| Compound | Space group | Case | Theory | VBM depth below vacuum [eV] |
|---|---|---|---|---|
| TiSnO3 | P6322 | (0001) surface, from the bulk band edges | ML-HSE06 | 4.81 |
| LaMgO5As(100) surface | P-1, no. 2 | from the bulk band edges | ML-r2SCAN | 6.84 |
| SbPSe3 | P21/m | (113) surface, from the bulk band edges | ML-HSE06 | 5.23 |
| MnCrSi6SeO16 | P1 | (011) surface, from the bulk band edges | ML-HSE06 | 8.33 |